# Output of a DFT surrogate for materials that may not exist (not simulated directly)

Crystal & Space group & Method & Result \\
\hline
orthorhombic AlCa8Mn2 & No. 44 & ML-DFT (r2SCAN) & real relative permittivity (n² − k²) at 633 nm -6.6 \\
cubic In2Mn2O7 & No. 227 & ML-DFT (r2SCAN) & saturation magnetisation μ_0M_s 0.643 T \\
K2AgAu2 & Imm2 & ML-r2SCAN+rVV10 & reflectivity for light of wavelength 550 nm 45.7 % \\
trigonal C12N6Nb7Ta9 & No. 162 & ML-DFT (r2SCAN) & ρ 11.2 g/cm3 \\
C7H12Cl3ZrMoS & P-1 & ML-r2SCAN+rVV10 & effective hole mass along the crystallographic c axis 8.9 m_e \\
tetragonal AuGaSr6 & No. 139 & ML-DFT (r2SCAN) & interband contribution to ε2 at 5 eV 2.76 \\
Ge2AsSe2 & R3m & ML-r2SCAN+rVV10 & interband contribution to ε2 at 5 eV 9.4 \\
hexagonal Be7W & No. 187 & ML-DFT (r2SCAN) & Debye characteristic temperature from the first moment of the phonon spectrum 923 K \\